Compound & Symmetry & Case & Functional & Remark & Result \\
\hline
berlinite-structured gallium phosphate (01−12) covered by iridium (001) & - & - & ML-r2SCAN+rVV10 & this method failed a lab check & interface separation energy 1.25 J m⁻² \\
Ta3In2Ni10 & C2/m & - & ML-r2SCAN meta-GGA & - & modulus of elasticity in shear 76 GPa \\
tetragonal AuCl & I4_1/amd, tetragonal & S at the Cl position (S_{Cl}) & ML-DD-RSH-CAM & further charges may be stable & charge-state transition level (-/0) referenced to the VBM 1.66 eV \\
amorphous Al65Hf23Zr12 oxynitride with 25% N & - & - & ML-r2SCAN meta-GGA & a learned potential made the glass & static k value 13.9 \\
K4Hf2Sc4NbS14 & Cmm2 & at 300 K & ML-r2SCAN meta-GGA & - & κ_lat without phonon-isotope scattering 1.65 W/m·K \\
SrTi on amorphous HfO2 & - & - & ML-r2SCAN meta-GGA & a learned potential made the glass; this method failed a lab check & effective work function 3.26 eV \\
Pd3Sn on c-BN(110) & - & - & ML-r2SCAN meta-GGA & - & interface energy 3.91 J m⁻² \\
monoclinic Sr2Cu2Be2S5 & C2/m, monoclinic & - & ML-r2SCAN meta-GGA & without LO-TO splitting & highest-frequency Γ mode without LO–TO splitting 635 cm⁻¹ \\
tetragonal Ni2WS4 & I-42m, tetragonal & - & ML-HSE06 hybrid DFT & - & estimated energy band gap 1.27 eV \\
monoclinic BiAlSn6O16 & P2, monoclinic & migration of the Bi vacancy, ion charge: 2, path: the easiest & ML-r2SCAN on a learned potential's paths & - & migration energy 2.76 eV \\
2L-Cu3Se2O6I2 & - & - & ML-r2SCAN+rVV10 & this method failed a lab check & separation energy per unit area 0.258 J m⁻² \\
triclinic ErCuW2O8 & P-1, triclinic & - & ML-r2SCAN meta-GGA & - & orientation-averaged linear expansion coefficient α(300 K) 5.7 ppm/K \\
amorphous 81.1HfO$_2$-13.7GeO$_2$-3.2Ga$_2$O$_3$-2.1Bi$_2$O$_3$ (mol%) & - & - & ML-r2SCAN+rVV10 & a learned potential made the glass & ΔE_form -3.30 eV/atom \\
monoclinic SnIr2O6 & C2/c, monoclinic & - & ML-r2SCAN meta-GGA & - & orientation-averaged linear expansion coefficient α(300 K) 4.3 ppm/K \\
K2Zn3S4 & Ibam & - & ML-HSE06 hybrid DFT & - & estimated energy band gap 3.83 eV \\
Bi2O2S & P63/mmc & O and S on each other's sites, charge: 0 & ML-r2SCAN meta-GGA & - & total energy change on exchanging the positions of two nearby atoms 2.79 eV \\
cubic Ga7InAs8 & F-43m, cubic & Mg at the In position (Mg_{In}) & an ML model of the study of a defect (r2SCAN, against HSE06's band edges) & further charges may be stable & formation energy of the defect with the Fermi level at mid-gap, under growth conditions that favour it 0.30 eV \\
cubic Ca3SnO & Pm-3m, cubic & Er at the Ca position (Er_{Ca}) & ML-r2SCAN with HSE06 band edges & further charges may be stable; 4f levels left out & charge-state transition level (0/+) referenced to the VBM 0.31 eV \\
tetragonal Ir2VGe & P4/mmm, tetragonal & - & ML-r2SCAN meta-GGA & - & bulk modulus 259 GPa \\
vanadium (100)/PtTe (0001) & - & - & ML-r2SCAN+rVV10 & this method failed a lab check & work of separation per unit area 2.47 J m⁻² \\
hexagonal Zr5CuPt3 & P6_3/mcm, hexagonal & (Cu_Pt + Pt_Cu) defect complex, charge: 0 & ML-r2SCAN meta-GGA & - & total energy change on exchanging the positions of two nearby atoms 0.29 eV \\
largely disordered PbSc/amorphous silica stack & - & - & ML-r2SCAN meta-GGA & a learned potential made the glass & work of separation with slabs frozen at the interface geometry 1.62 J m⁻² \\
cubic TlCu6O8Cl & Fm-3m, cubic & (210)-oriented surface & ML-r2SCAN meta-GGA & - & surface formation energy 1.02 J m⁻² \\
Ga12S81Sb7 glass & - & - & ML-r2SCAN+D3 & a learned potential made the glass & estimated energy gap excluding band tails 1.52 eV \\